Neural-network predictions for real and hypothetical materials (not calculations).

[ML-DFT (r2SCAN)] Cu7SeS3 (space group P4/nmm), Cu–Se exchange defect, charge: 0: ΔE for site exchange of a nearby atom pair = 2.25 eV
[ML-DFT (r2SCAN)] (101)-oriented Ca2Nb3Cd2Pd2Rh5 surface (space group P4mm): surface energy per unit area = 1.50 J/m²
[ML-DFT (r2SCAN)] (111)-oriented TaNbOs6C2 surface (space group P4/mmm): electron work function = 5.09 eV
[ML-r2SCAN+rVV10] amorphous Te-Se-As (20 at.% Se and 14 at.% As, balance Te) (remark: a learned potential made the glass): formation energy = 0.10 eV per atom